Source of all values: a machine-learned model estimating the named method's output, not calculations or measurements. Some random noise has been added.

System: the S interstitial placed at the Gd₅Si₃-on-Si (111) interface (remark: an idealized interface); functional: surrogate r²SCAN; segregation energy (best interface site versus semiconductor bulk, negative values favour pile-up): -5.0 eV.
The entry for RuAl (110) on Sr-terminated SrHfO₃ (101) with an amount of Mn equivalent to 0.15 ML trapped beneath the film (remark: this method failed a lab check: a work of adhesion's change between two substrates) records the surrogate r2SCAN+rVV10 relaxed work of separation (impurity left on the energetically preferred surface) as 1.71 J/m^2.
Method: surrogate HSE; property: binding energy (positive if they attract) (between neutral defects); structure: Zr on a lattice site paired with La on a lattice site in Si; value: about 2.7 eV.
Entry for Er on Si (110) with one H atom in an interstitial position at the interface (remark: an idealized interface): surrogate r²SCAN segregation energy per dopant atom = -2.4 eV.
The surrogate HSE data give the binding energy (positive if they attract) (between neutral defects) for the Taᵢ-Sc_Mo associate in 2H-molybdenum disulfide (P6₃/mmc) as 1.82 eV.
Note on the Cu (001)/MoB (112) junction incorporating H impurities at 1.4e15 cm⁻² (remark: not checked against measurements): relaxed adhesion energy (work per area to split the interface, minimized over which surface keeps the impurity) with surrogate r²SCAN is about 1.32 J/m^2.
Estimated interstitial binding energy (relative to the existing neutral cluster and a distant neutral interstitial, positive if bound) for Hf at an interstitial site held at a single Be4V defect in diamond-cubic Ge (Fd-3m) (surrogate HSE): about 1.2 eV.
This section concerns the Ti (0001)/TeO₂ (101) stack with an amount of Mg equivalent to 1/2 ML between the layers (remark: this method failed a lab check: a work of adhesion's change between two substrates), whose work of separation after relaxation in surrogate r2SCAN+rVV10 is 5.67 J/m^2.
When the Ni interstitial at the Ge (001) face beneath a layer of Ir₂Si (remark: an idealized interface) is treated with surrogate r²SCAN, the solute segregation energy (energy with the dopant at its preferred interface site less that with it in the semiconductor) is about -1.7 eV.
The surrogate r²SCAN result for the segregation energy (best interface site versus semiconductor bulk, negative values favour pile-up) of a single Al atom replacing Si at the a-Zr₀.₇La₀.₃O₁.₈₅/Si (001) interface (remark: an idealized interface; a learned potential made the glass) is about -1.1 eV.
For W at an interstitial site at the a-Si₀.₉Ge₀.₁O₂/Si (001) interface (remark: an idealized interface; a learned potential made the glass), we find the surrogate r²SCAN energy of segregation (dopant at the optimal interface site minus dopant in the semiconductor) to be -0.10 eV.
The relaxed film-substrate work of separation that surrogate r²SCAN assigns to Rh (001) on polar orthorhombic hafnia-type ZrO₂ (100) with 6.8 atoms/nm² of F where the two meet (remark: not checked against measurements) is 1.8 J/m^2.
Next is one Sc atom in an interstitial position at the interface of Pd on Si (111) (remark: an idealized interface), where surrogate r²SCAN puts the interfacial segregation energy (energy at the preferred interface site, taking the semiconductor interior as zero) at -2.7 eV.
Checked the surrogate HSE binding energy E$_{b}$ (neutral defects, positive if bound) for the W-N pair ($\mathrm{W_{i}}$–$\mathrm{N_{Si}}$) in zinc-blende SiGe (ordered mixed crystal) and got 1.93 eV.
For Si containing the Pt interstitial attached to a vacancy whose nearest neighbours include one C, surrogate HSE gives the interstitial trapping energy (energy before capture minus energy after, neutral charge states throughout) as about 5.2 eV.
The surrogate HSE number for the association energy for neutral pair from neutral constituents (energy cost of separating the pair) of La on Ga's site next to interstitial Al in zinc-blende GaAs (F-43m) is 1.3 eV.
For a system consisting of Cd on Ge's site next to interstitial Hf in zinc-blende SiGe (F-43m, an ordered alloy), the surrogate HSE binding energy of the complex (neutral defects, energy cost of separating the pair) is about 2.11 eV.
Using surrogate r²SCAN, we find that the segregation energy per dopant atom for an extra Ru atom between lattice sites at the Si (111) face beneath a layer of Os (remark: an idealized interface) is -2.1 eV.
